# ML estimates for known or invented materials (not calculations)

According to ML-r2SCAN, YAuMnMg2 [I-4m2] has an electronic DOS g(E_F) of 0.580 per eV per atom.